# Properties predicted by machine learning

- pyrochlore La2Zr2O7(110) grown on cubic LiBr(100): ML-r2SCAN+rVV10 with HSE06 band edges barrier height for holes going from La2Zr2O7 to LiBr -0.37 eV
- 6H SiC(0001)B grown on rhombohedral RbHoO2(10-14): ML-r2SCAN+rVV10 with HSE06 band edges (remark: 4f levels left out) barrier height for holes going from SiC to RbHoO2 2.34 eV
- brownmillerite-type Ca2Al2O5(110) grown on monoclinic Ga2O3(100): ML-r2SCAN+rVV10 with HSE06 band edges barrier height for holes going from Ca2Al2O5 to Ga2O3 2.06 eV
- cubic La2O3(110) grown on trigonal MgBr2(0001): ML-r2SCAN+rVV10 with HSE06 band edges barrier height for holes going from La2O3 to MgBr2 2.83 eV
- GaSe(0001) [P63/mmc] grown on tetragonal PbTiO3(100): ML-r2SCAN+rVV10 with HSE06 band edges barrier height for holes going from GaSe to PbTiO3 0.52 eV
- cubic NaCl(100) grown on tetragonal Cu2ZnSiTe4(001): ML-r2SCAN+rVV10 with HSE06 band edges barrier height for holes going from NaCl to Cu2ZnSiTe4 -3.64 eV
- Immm RbO(001) on P-4m2 InGaP2(100) [zincblende (110)]: ML-r2SCAN+rVV10 with HSE06 band edges barrier height for holes going from RbO to InGaP2 0.67 eV
- I4/mmm Ca4P2O(101) on Pnma SrHfO3(001): ML-r2SCAN+rVV10 with HSE06 band edges barrier height for holes going from Ca4P2O to SrHfO3 3.34 eV
- cubic SrSe(100) grown on rhombohedral RbSmO2(10-14): ML-r2SCAN+rVV10 with HSE06 band edges (remark: 4f levels left out) barrier height for holes going from SrSe to RbSmO2 0.98 eV
- tetragonal Ca4As2O(001) grown on cubic AlAs(110): ML-r2SCAN+rVV10 with HSE06 band edges barrier height for holes going from Ca4As2O to AlAs 0.34 eV
- Pnma YF3(101) on Cmcm SnSe(010): ML-r2SCAN+rVV10 with HSE06 band edges barrier height for holes going from YF3 to SnSe -6.52 eV
- Immm K2PtS2(011) on F-43m BP(110): ML-r2SCAN+rVV10 with HSE06 band edges barrier height for holes going from K2PtS2 to BP 0.53 eV